These calculated values have been blurred a little, so none is exact

According to approximate HSE06, the Nb–vacancy complex (Nb_Hf–V_Hf) in m-hafnium(IV) oxide (remark: Nb_Hf–v_Hf(-4) may not be converged; Nb_Hf–v_Hf can rearrange into a lower defect; v_Hf(-4) may not be converged) has a binding energy (Nb_Hf⁰ + V_Hf⁻⁴ → (Nb_Hf-V_Hf)⁻⁴, isolated defects minus complex) of 0.3 eV.
According to approximate HSE06, Sn on Si's site next to interstitial Fe in diamond cubic Si (Fd-3m) has a binding energy (Sn_Si⁰ + Fe_i⁺¹ → (Sn_Si-Fe_i)⁺¹, isolated defects minus complex) of 0.24 eV.
At the approximate HSE06 level, P on Si's site next to interstitial O in 4H-SiC (P63mc) shows a binding energy (P_Si⁺¹ + O_i⁰ → (P_Si-O_i)⁺¹, isolated defects minus complex) of 0.27 eV.